Learned estimates of DFT results for real and hypothetical materials (not calculations)

With ML-r2SCAN with HSE06 band edges, we obtain for the Mo5Si3/β-Ga2O3(100) interface (remark: this method failed a lab check) a φ_Bn of 0.37 eV.

With ML-r2SCAN with HSE06 band edges, we obtain for LaH2 on AlGaSb2(001) (remark: this method failed a lab check) a φ_Bn of 0.12 eV.

Calculations on the Ta2C/Ge(111) interface with ML-r2SCAN with HSE06 band edges (remark: this method failed a lab check) yield a φ_Bn of 0.52 eV.

Calculations on the ScH2/CdZnTe2(001) interface with ML-r2SCAN with HSE06 band edges (remark: this method failed a lab check) yield a φ_Bn of 0.41 eV.

Calculations on Ir2P on Ge(001) with ML-r2SCAN with HSE06 band edges (remark: this method failed a lab check) yield a φ_Bn of 0.56 eV.

With ML-r2SCAN with HSE06 band edges, we obtain for the NbPtSi/β-Ga2O3(-201) interface (remark: this method failed a lab check) a φ_Bn of 0.04 eV.

With ML-r2SCAN with HSE06 band edges, we obtain for the ScPd2Ga/Ge(110) interface (remark: this method failed a lab check) a φ_Bn of 0.45 eV.

Calculations on the CuAl2/AlGaSb2(001) interface with ML-r2SCAN with HSE06 band edges (remark: this method failed a lab check) yield a φ_Bn of 0.43 eV.

Calculations on the HfPd3/AlGaN2(000-1) interface with ML-r2SCAN with HSE06 band edges (remark: this method failed a lab check) yield a φ_Bn of 2.16 eV.

With ML-r2SCAN with HSE06 band edges, we obtain for ZrB2 on Si(111), with segregated S (remark: this method failed a lab check) a φ_Bn of 0.41 eV.

Calculations on the Ti3Ga/6H-SiC(0001) interface with ML-r2SCAN with HSE06 band edges (remark: this method failed a lab check) yield a φ_Bn of 0.70 eV.

With ML-r2SCAN with HSE06 band edges, we obtain for the VGe2/Si(110) interface (remark: this method failed a lab check) a φ_Bn of 0.51 eV.

With ML-r2SCAN with HSE06 band edges, we obtain for the ScRe2/AlGaSb2(110) interface (remark: this method failed a lab check) a φ_Bn of 0.28 eV.

With ML-r2SCAN with HSE06 band edges, we obtain for the Ta5Si3/α-Ga2O3(0001) interface (remark: this method failed a lab check) a φ_Bn of 0.51 eV.

With ML-r2SCAN with HSE06 band edges, we obtain for ZrIr2 on In2AsP(001) (remark: this method failed a lab check) a φ_Bn of -0.09 eV.

With ML-r2SCAN with HSE06 band edges, we obtain for the YZn/In2AsP(110) interface (remark: this method failed a lab check) a φ_Bn of -0.21 eV.

Calculations on YIr2 on Ge(001) with ML-r2SCAN with HSE06 band edges (remark: this method failed a lab check) yield a φ_Bn of 0.38 eV.

With ML-r2SCAN with HSE06 band edges, we obtain for LaSn3 on InP(001) (remark: this method failed a lab check) a φ_Bn of 0.08 eV.

With ML-r2SCAN with HSE06 band edges, we obtain for the PdGa5/GaN(10-10) interface (remark: this method failed a lab check) a φ_Bn of 1.08 eV.

With ML-r2SCAN with HSE06 band edges, we obtain for the PdSn4/Si(001) interface, with interfacial F (remark: this method failed a lab check) a φ_Bn of 0.61 eV.

With ML-r2SCAN with HSE06 band edges, we obtain for the YIn/F-terminated diamond(001) interface (remark: this method failed a lab check) a φ_Bn of 0.33 eV.

Calculations on Zr2Cu on InAlP2(110) with ML-r2SCAN with HSE06 band edges (remark: this method failed a lab check) yield a φ_Bn of 0.95 eV.

With ML-r2SCAN with HSE06 band edges, we obtain for ErS on Ge(110) (remark: this method failed a lab check; 4f levels left out) a φ_Bn of 0.77 eV.

With ML-r2SCAN with HSE06 band edges, we obtain for the LaSn3/β-Ga2O3(-201) interface (remark: this method failed a lab check) a φ_Bn of 0.09 eV.

Calculations on the VCo2Ga/GaN(000-1) interface with ML-r2SCAN with HSE06 band edges (remark: this method failed a lab check) yield a φ_Bn of 0.87 eV.

Calculations on BaGe on InAlP2(001) with ML-r2SCAN with HSE06 band edges (remark: this method failed a lab check) yield a φ_Bn of 0.95 eV.

Calculations on the Zr2Pd/GaP(110) interface with ML-r2SCAN with HSE06 band edges (remark: this method failed a lab check) yield a φ_Bn of 1.08 eV.

With ML-r2SCAN with HSE06 band edges, we obtain for the ZrGe/SiGe(001) interface (remark: this method failed a lab check) a φ_Bn of 0.57 eV.

Calculations on the CuGa2/c-BN(001) interface with ML-r2SCAN with HSE06 band edges (remark: this method failed a lab check) yield a φ_Bn of 3.14 eV.

With ML-r2SCAN with HSE06 band edges, we obtain for the IrO2/InGaAs2(001) interface (remark: this method failed a lab check) a φ_Bn of 0.17 eV.

With ML-r2SCAN with HSE06 band edges, we obtain for YGe on GaP(001) (remark: this method failed a lab check) a φ_Bn of 0.94 eV.

Calculations on the V2B3/Si(110) interface with ML-r2SCAN with HSE06 band edges (remark: this method failed a lab check) yield a φ_Bn of 0.53 eV.